Estimates from a network trained on simulations for real and hypothetical materials.

## KTaO3/YxBi1−xScO3 (x = 0.5) heterojunction grown on NdScO3(001)
an ML model of a dielectric-dependent hybrid + spin-orbit coupling results
remark: this method failed a lab check
CBO (Y0.5Bi0.5ScO3 relative to KTaO3): 1.30 eV

## ZrSe2Cd (211) surface (No. 225)
ML-r²SCAN results
γ_surf: 0.24 J/m²

## Rb2ZnSeS (No. 72)
ML-r2SCAN+rVV10 results
average lattice thermal conductivity κL at room temperature without isotope scattering (Boltzmann transport equation, r2SCAN): 1.20 W/m-K

## Tc5Ge2As5 (No. 118)
ML-r2SCAN+rVV10 results
compression modulus: 182 GPa

## C12H14O3 (No. 2)
ML-r²SCAN results
static dielectric constant ε0: 3.78

## Sn (No. 141), dilute V dopant
ML-r²SCAN results
enthalpy of dissolution of the solute from its elemental form: 0.86 eV

## CdAl4As4Se (No. 8)
ML-HSE results
predicted band gap Eg: 2.34 eV

## Rb2LiInBi2 (010) surface (No. 72)
ML-r2SCAN+rVV10 results
γ_surf: 0.22 J/m²